Properties predicted by machine learning for possibly hypothetical materials (not first-principles results):

We ran ML-r2SCAN+rVV10 with HSE06 band edges on LaCuO2(11-20) contacted by HfIr3(100), lattice match 3 (remark: this method failed a lab check) and found that its electron barrier is 1.3 eV.